Properties predicted by machine learning for possibly hypothetical materials

* AlMo4Te4Se4 (space group #216): ML-r2SCAN and PBEsol+U static relative permittivity 14
* Mg2Ta2O7 (space group #12): ML-r2SCAN static relative permittivity 12
* CsMoF4 (space group #14): ML-r2SCAN+U and HSE06 static relative permittivity 6.0
* SrPt2S3 (space group #92): ML-r2SCAN static relative permittivity 15